1. Y7Tm7Te2 (Cmcm): ML-r²SCAN ΔE$_f$ -0.4 eV/atom
2. Ag$_2$BiP$_9$O$_{27}$ (No. 28), (021)-oriented surface, from the bulk band edges: ML-r²SCAN VBM depth below vacuum 8.6 eV
3. KNbO$_3$–LaGa$_x$In$_{1-x}$O$_3$ (x = 0.5) heterointerface grown on KTa$_{0.75}$Sb$_{0.25}$O$_3$(001): an ML model of a dielectric-dependent hybrid+SOC (remark: this method failed a lab check) valence band offset of KNbO$_3$ with respect to LaGa$_{0.5}$In$_{0.5}$O$_3$ 0.1 eV
4. CaSc$_2$Se$_4$ (No. 62), (100)-oriented surface: ML-r²SCAN VBM depth below vacuum 5.2 eV
5. a-Si$_{0.7}$Al$_{0.24}$B$_{0.06}$O$_{0.83}$N$_{0.68}$: ML-r²SCAN (remark: a learned potential made the glass) static relative permittivity 6.8
6. Na2CdCoO4 (I-4), (121) surface, from the bulk band edges: ML-r2SCAN+U VBM depth below vacuum 5.3 eV
7. Sr2Ni3Si (P63/mmc): ML-r²SCAN predicted energy band gap 0.0 eV
8. cubic CaO (100)/tetragonal Ba$_2$CaWO$_6$ (112) heterojunction: ML-r2SCAN+rVV10 with HSE06 band edges valence band offset of CaO with respect to Ba$_2$CaWO$_6$ 0.9 eV
9. amorphous Si59Al41 oxynitride with 26% N: ML-r²SCAN (remark: a learned potential made the glass) static relative permittivity 6.8
10. Nb$_3$Al$_3$Pd$_2$Ru$_2$Au$_2$ (No. 123): ML-r²SCAN plasma frequency ω$_p$ 4.2 eV
11. amorphous In77Ga23 oxide: ML-r2SCAN+rVV10 (remark: a learned potential made the glass) formation energy -1.8 eV/atom
12. Li3PuV2Te6 (C2/m): ML-r²SCAN predicted energy band gap 0.0 eV
13. amorphous Fe44P40Co16: ML-r²SCAN (remark: a learned potential made the glass; the modulus is about 15% above a fully relaxed glass's) Young's modulus (Y) 161 GPa
14. YZnB$_5$O$_{10}$ (No. 14): ML-GW (G0W0 from r2SCAN) predicted energy band gap 8.5 eV
15. RbCrPdF$_6$ (No. 5): ML-r2SCAN+U hole effective mass 30 m_0
16. I-42d CuInS2(110) on Fm-3m PbSe(110), fit 3: ML-r2SCAN+rVV10 (remark: this method failed a lab check) interfacial work of separation 0.6 J m⁻²
17. Be$_3$SeS$_2$ (No. 9): ML-r²SCAN predicted energy band gap 3.4 eV
18. β-cobalt, dilute Ga impurity: ML-r²SCAN impurity solution energy relative to its pure element -0.5 eV
19. LiBiSe (No. 198): ML-HSE predicted energy band gap 1.0 eV
20. BaAgCoF$_6$ (No. 15): ML-r2SCAN+U (remark: without LO-TO splitting) highest-frequency Γ mode without LO–TO splitting 502 cm^-1
21. Na$_2$V$_2$As$_2$O (No. 160): ML-HSE predicted energy band gap 0.2 eV
22. Rh$_2$MnGa (No. 139): ML-r²SCAN (remark: without LO-TO splitting) highest-frequency Γ mode without LO–TO splitting 233 cm^-1
23. Ca on In2AsP(001): ML-r²SCAN interfacial energy σ -3.5 J m⁻²
24. InP–Al$_x$Ga$_{1-x}$As (x = 0.6875) heterointerface grown on GaAs(001): ML-HSE06+SOC (remark: this method failed a lab check) conduction band offset of Al$_{0.6875}$Ga$_{0.3125}$As with respect to InP 0.5 eV
25. Ca$_4$U$_3$OsN$_9$ (No. 164): ML-r²SCAN K$_0$ 160 GPa
26. Se7H5Cl6OSb (P21/m): ML-r2SCAN+rVV10 predicted energy band gap 1.8 eV
27. Zn$_{0.75}$Cd$_{0.25}$S$_{0.5}$Te$_{0.5}$–AlP heterointerface grown on GaAs(001): ML-HSE06+SOC (remark: this method failed a lab check) valence band offset of Zn$_{0.75}$Cd$_{0.25}$S$_{0.5}$Te$_{0.5}$ with respect to AlP 0.5 eV
28. a-Ge$_{52}$Se$_{22}$S$_{26}$ (at.%): ML-r2SCAN+rVV10 (remark: a learned potential made the glass) mass density 4.2 g/cm3
29. CdNi$_3$Bi$_8$F$_{32}$ (No. 92): ML-r2SCAN+U and HSE06 ε$_{inf}$ 2.9
30. TiNbRu$_2$As$_2$ (No. 99): ML-r²SCAN plasma frequency ω$_p$ 3.0 eV
31. C$_{18}$H$_{28}$AuF$_6$O$_6$ (No. 2): ML-r2SCAN+rVV10 hole effective mass 19 m_0
32. RaCu3O4 (Cmmm), (021) surface, from the bulk band edges: ML-HSE VBM depth below vacuum 4.8 eV